Estimates, from a fitted model

# ML-estimated band gap energy [eV]; ML-estimated shear modulus [gigapascals]; ML-estimated average atomic volume [Å³]; ML-estimated formation enthalpy [eV atom⁻¹]; ML-estimated linear thermal expansion coefficient [ppm/K]
Al1 Na1 Te4 Zn2 2.28 13.0 29.7 -0.69 15
Pbam AgHgSeCl 2.13 7.7 25.7 -0.44 24
Ba1 Se3 Te1 1.43 14.6 31.1 -1.01 17
Be2OsSeO7 2.77 31.6 12.25 -1.74 14
Fm-3m SmC0.03N0.97 1.25 100 15.85 -1.71 9
In3 Pb1 S6 Tl1 1.83 21.6 24.0 -0.65 14
BaS₀.₉₄Cl₀.₀₆ 3.78 25.4 32.5 -2.41 15
CdRu2O6 0.23 47.3 11.91 -1.08 7.3